Values estimated by a neural network for real and hypothetical materials (not simulated directly)

formula; space group; theory; result
LiMgP; No. 215; ML-r2SCAN; lattice contribution to the thermal conductivity at 300 K (directional average, single isotope per element, r2SCAN + BTE) 7.8 W/mK
CoPtGa2O6; No. 55; ML-r2SCAN, quasi-harmonic to first order; mean linear thermal expansion coefficient at 300 K from r2SCAN 6.1 ppm/°C